Surrogate-model predictions

{"formula": "wurtzite GaN", "sg": "P63mc", "case": "Li on Ga's site next to interstitial C", "xc": "surrogate HSE06", "remark": "shallow levels aren't counted", "(0/+) defect level below the bottom of the conduction band [eV]": 2.23}
{"formula": "theta-aluminum oxide", "case": "Ge incorporated on the Al sublattice adjacent to an Al vacancy defect", "xc": "ML-predicted HSE06", "pair binding energy for (Ge(Al)-Vac(Al))⁻ formed from Ge(Al)⁺ + Vac(Al)²⁻ (> 0 is attractive) [eV]": 1.09}
{"formula": "diamond (carbon)", "case": "Ge-vacancy complex", "xc": "ML-HSE06", "pair binding energy for (Ge(C)-Vac(C))⁺ formed from Ge(C)⁰ + Vac(C)⁺ (> 0 is attractive) [eV]": 5.86}
{"formula": "β-Ga2O3", "sg": "C2/m", "case": "La on Ga's site next to Sr on Ga's site", "xc": "ML-HSE06", "pair binding energy for neutral pair from neutral constituents (> 0 is attractive) [eV]": 0.3}
{"formula": "rhombohedral LAO", "case": "Se incorporated on the O sublattice adjacent to an Al vacancy defect", "xc": "surrogate HSE06", "remark": "shallow levels aren't counted", "(+/3+) defect level above the top of the valence band [eV]": 1.15}
{"formula": "monoclinic hafnia", "sg": "P21/c", "case": "Hf self-interstitial adjacent to a Na interstitial", "xc": "ML-estimated HSE06", "remark": "shallow levels aren't counted", "(+/2+) defect level above the top of the valence band [eV]": 4.46}
{"formula": "hexagonal lanthana", "case": "vacancy-mediated Na diffusion on the La sublattice, 5- charge state", "xc": "ML-HSE06", "migration barrier [eV]": 1.57}
{"formula": "monoclinic zirconium dioxide", "sg": "P21/c", "case": "B incorporated on the Zr sublattice adjacent to Te incorporated on the O sublattice", "xc": "estimated HSE06", "pair binding energy for (B(Zr)-Te(O))³⁺ formed from B(Zr)⁻ + Te(O)⁴⁺ (> 0 is attractive) [eV]": 4.23}
{"formula": "4H-SiC", "sg": "P63mc", "case": "Au on Si's site next to In on Si's site", "xc": "ML-estimated HSE06", "remark": "shallow levels aren't counted", "(0/+) defect level above the top of the valence band [eV]": 0.02}
{"formula": "Si2N2O", "sg": "Cmc21", "case": "Mg on Si's site next to Mo on Si's site", "xc": "ML-estimated HSE06", "pair binding energy for (Mg(Si)-Mo(Si))²⁺ formed from Mg(Si)⁰ + Mo(Si)²⁺ (> 0 is attractive) [eV]": 0.97}
{"formula": "fluorite cerium dioxide", "case": "Ag incorporated on the Ce sublattice adjacent to As incorporated on the O sublattice", "xc": "ML-estimated HSE06", "remark": "shallow levels aren't counted", "(4+/6+) defect level above the top of the valence band [eV]": 0.45}
{"formula": "tetragonal rutile tin dioxide", "case": "Si incorporated on the O sublattice adjacent to a Co interstitial", "xc": "surrogate HSE06", "remark": "shallow levels aren't counted", "(4+/6+) defect level above the top of the valence band [eV]": 0.83}
{"formula": "InGaZnO4 (IGZO)", "sg": "P2/m", "case": "Ca incorporated on the Zn sublattice adjacent to Hf incorporated on the In sublattice, ordered arrangement of the alloy atoms", "xc": "ML-estimated HSE06", "pair binding energy for neutral pair from neutral constituents (> 0 is attractive) [eV]": 0.13}
{"formula": "w-aluminum nitride", "case": "O incorporated on the N sublattice adjacent to a Cl interstitial", "xc": "ML-estimated HSE06", "pair binding energy for EF at midgap (> 0 is attractive) [eV]": 0.9}
{"formula": "zinc-blende aluminum arsenide", "case": "vacancy-mediated Si diffusion on the As sublattice, 2- charge state", "xc": "ML-predicted r2SCAN", "migration barrier [eV]": 2.74}
{"formula": "h-BN", "sg": "P63/mmc", "case": "P on N's site next to interstitial Na", "xc": "surrogate HSE06", "remark": "shallow levels aren't counted", "(-/+) defect level above the top of the valence band [eV]": 4.02}
{"formula": "c-silicon", "case": "substitutional Li atom adjacent to a N interstitial", "xc": "surrogate HSE06", "remark": "shallow levels aren't counted", "(-/0) defect level below the bottom of the conduction band [eV]": 0.17}
{"formula": "bixbyite indium(III) oxide", "sg": "Ia-3", "case": "Y incorporated on the In sublattice adjacent to an In vacancy defect", "xc": "estimated HSE06", "remark": "shallow levels aren't counted", "(3-/0) defect level above the top of the valence band [eV]": 2.14}
{"formula": "quartz (silica)", "sg": "P3221", "case": "Y incorporated on the Si sublattice adjacent to a H interstitial", "xc": "estimated HSE06", "pair binding energy for (Y(Si)-H(i))²⁻ formed from Y(Si)⁻ + H(i)⁻ (> 0 is attractive) [eV]": -0.48}
{"formula": "anatase titanium dioxide", "case": "Ca incorporated on the Ti sublattice adjacent to a F interstitial", "xc": "ML-predicted HSE06", "pair binding energy for (Ca(Ti)-F(i))⁰ formed from Ca(Ti)⁰ + F(i)⁰ (> 0 is attractive) [eV]": 1.08}
{"formula": "zinc-blende GaP", "sg": "F-43m", "case": "Zn on Ga's site next to interstitial O", "xc": "ML-estimated HSE06", "pair binding energy for neutral pair from neutral constituents (> 0 is attractive) [eV]": 0.03}
{"formula": "alpha-quartz germania", "sg": "P3121", "case": "I incorporated on the O sublattice adjacent to Ti incorporated on the Ge sublattice", "xc": "ML-predicted HSE06", "pair binding energy for EF at the CBM (> 0 is attractive) [eV]": 0.49}
{"formula": "molybdenite (molybdenum disulphide)", "sg": "P63/mmc", "case": "F incorporated on the S sublattice adjacent to Zn incorporated on the Mo sublattice", "xc": "ML-estimated HSE06", "pair binding energy for (F(S)-Zn(Mo))²⁻ formed from F(S)⁰ + Zn(Mo)²⁻ (> 0 is attractive) [eV]": 1.57}
{"formula": "wurtzite zinc oxide", "case": "Al incorporated on the Zn sublattice adjacent to C incorporated on the O sublattice", "xc": "estimated HSE06", "remark": "shallow levels aren't counted", "(0/+) defect level above the top of the valence band [eV]": 1.19}
{"formula": "zinc-blende SiGe", "sg": "F-43m", "case": "C on Si's site next to Re on Si's site, an ordered alloy", "xc": "ML-predicted HSE06", "pair binding energy for neutral pair from neutral constituents (> 0 is attractive) [eV]": 0.16}
{"formula": "2H-WS2", "sg": "P63/mmc", "case": "Mg on W's site next to a vacancy of S", "xc": "ML-estimated HSE06", "remark": "shallow levels aren't counted", "(2-/-) defect level above the top of the valence band [eV]": 0.99}
{"formula": "rock-salt magnesium oxide", "case": "B incorporated on the Mg sublattice adjacent to In incorporated on the Mg sublattice", "xc": "ML-predicted HSE06", "remark": "shallow levels aren't counted", "(-/0) defect level above the top of the valence band [eV]": 6.15}